| Formula | Method | Remark | Schottky barrier Φn [eV] |
|---|---|---|---|
| Al2TiO5(011) [Cmcm] contacted by ZrB12(100) [Fm-3m] | ML-r2SCAN+rVV10 with HSE06 band edges | this method failed a lab check | 0.7 |
| La2O2S(0001) [P-3m1] contacted by Hf(0001) [P6_3/mmc], coincidence cell 2 | ML-r2SCAN+rVV10 with HSE06 band edges | this method failed a lab check | 0.6 |
| BaBr2(001) [Pnma] contacted by ZrN(100) [Fm-3m] | ML-r2SCAN+rVV10 with HSE06 band edges | this method failed a lab check | 0.7 |
| Pm-3m NdHg(110) on P-421m BaSe3(100), fit 3 | ML-r2SCAN+rVV10 with HSE06 band edges | this method failed a lab check; 4f levels left out | 0.7 |
| Pm-3m NiAl(110) on P213 OsSi(100) | ML-r2SCAN+rVV10 with HSE06 band edges | this method failed a lab check | 0.7 |
| Fm-3m Au(110) on P-31m SrSb2O6(10-11) | ML-r2SCAN+rVV10 with HSE06 band edges | this method failed a lab check | 1.5 |
| MgGeN2(120) [Pna2_1] contacted by MoC(11-20) [P-6m2] | ML-r2SCAN+rVV10 with HSE06 band edges | this method failed a lab check | 1.5 |
| Cu2SnS3(010) [Cc] contacted by NbIr3(100) [Pm-3m] | ML-r2SCAN+rVV10 with HSE06 band edges | this method failed a lab check | -0.1 |